Approximate values from a learned model for possibly hypothetical materials:

Task: estimate the ML-r2SCAN with HSE06 band edges result for the Nb3Os/diamond(111) contact (remark: this method failed a lab check).
Answer: n-type barrier height 4.09 eV

Q: What does ML-r2SCAN with HSE06 band edges give for the YS/InP(110) contact (remark: this method failed a lab check)?
A: The n-type barrier height is 0.31 eV.